These calculated values have been blurred a little, so none is exact.

Here the E_seg (relative to bulk In0.5Al0.5P) for the In0.5Al0.5P/In0.5Ga0.5P(001) heterostructure with an interfacial P atom replaced by O (1.55×10¹⁴/cm²) is given by approximate HSE06 as 0.04 eV.
Checked the approximate r2SCAN interface segregation energy E_seg with respect to bulk Ge for C_Ge or C_Si at the Si0.5Ge0.5/Ge(001) heterointerface (1.55×10¹⁴/cm²) (remark: the alloy is an ordered stand-in) and got about -0.29 eV.
The approximate HSE06 value of the interface segregation energy E_seg with respect to bulk Si for the Ge/Si(110) heterojunction with B on an interfacial Ge or Si site (1.59×10¹⁴/cm²) is -0.40 eV.
Q: What is the approximate r2SCAN interface segregation energy E_seg with respect to bulk Ge for substitutional Mg on Ge or Si sites at the Ge/Si0.25Ge0.75(001) interface (1.59×10¹⁴/cm²) (remark: the alloy is an ordered stand-in)? A: about 0.03 eV.
[approximate r2SCAN] The interface segregation energy E_seg with respect to bulk Ge for interstitial sodium at the interface of Si0.5Ge0.5 grown on (001)-oriented germanium (0.78×10¹⁴/cm²) (remark: the alloy is an ordered stand-in) is about 0.00 eV.
For the E_seg (relative to bulk GaN) of the In0.25Ga0.75N/GaN(0001) heterostructure with an interfacial N atom replaced by As (0.71×10¹⁴/cm²), approximate r2SCAN yields about -0.59 eV.
Within the approximate HSE06 approximation, the E_seg (relative to bulk GaAs) for Cu as an interstitial at the interface of GaAs on Ge(110) (1.46×10¹⁴ per cm²) (remark: another sort of site lies lower) takes the value about -0.2 eV.
Approximate r2SCAN | the In0.5Al0.5P/In0.5Ga0.5P(001) heterostructure with an interfacial P atom replaced by N (1.55×10¹⁴/cm²) | E_seg (relative to bulk In0.5Ga0.5P) | -0.6 eV
According to approximate r2SCAN, the E_seg (relative to bulk Si0.25Ge0.75) for Cl as an interstitial at the interface of Ge on Si0.25Ge0.75(001) (1.59×10¹⁴ per cm²) (remark: another sort of site lies lower; the alloy is an ordered stand-in) equals about 0.04 eV.
The approximate HSE06 value of the E_seg (relative to bulk In0.5Ga0.5P) for B in place of Al, Ga or In at the interface of In0.5Al0.5P on In0.5Ga0.5P(001) (1.55×10¹⁴ per cm²) is about -0.08 eV.
Approximate r2SCAN | N in place of As at the interface of AlAs on GaAs(001) (0.78×10¹⁴ per cm²) | E_seg (relative to bulk GaAs) | -1.21 eV
If approximate r2SCAN is used for bismuth occupying Ge or Si lattice sites at the interface of Si0.75Ge0.25 on (110)-oriented silicon (0.6×10¹⁴/cm²) (remark: the alloy is an ordered stand-in), the resulting interface segregation energy E_seg with respect to bulk Si is about -0.1 eV.
Evaluating the E_seg (relative to bulk AlAs) for the AlAs/GaAs(001) heterojunction with an interfacial H interstitial (1.56×10¹⁴/cm²) (remark: a nearly equal site gives another shift) with approximate r2SCAN gives 0.03 eV.
Turning to Be in place of Ga or In at the interface of In0.25Ga0.75N on GaN(0001) (0.95×10¹⁴ per cm²), the approximate r2SCAN E_seg (relative to bulk GaN) amounts to about -0.24 eV.
The approximate HSE06 prediction for the E_seg (relative to bulk GaAs) of the AlAs/GaAs(001) heterostructure with an interfacial As atom replaced by C (1.56×10¹⁴/cm²) is -0.50 eV.
Approximate r2SCAN interface segregation energy E_seg with respect to bulk Ge for the GaAs/Ge(001) heterojunction with Pb replacing an interfacial Ge atom (1.55×10¹⁴/cm²): about -0.1 eV.
Density functional theory with approximate r2SCAN puts the E_seg (relative to bulk Al0.5Ga0.5As) for Mn substituting for Al or Ga at the Al0.5Ga0.5As/GaAs(001) interface (1.56×10¹⁴/cm²) at 0.0 eV.
Estimated interface segregation energy E_seg with respect to bulk Si for F as an interstitial at the interface of GaP on Si(001) (1.69×10¹⁴ per cm²) (approximate r2SCAN): about -0.45 eV.
